Typical value at room temperature, ML-estimated enthalpy of formation from the elements of V6Sn6Au intermetallic: -0.12 eV/atom
RT ML-estimated formation enthalpy of Pb(HO)2: -0.9 eV per atom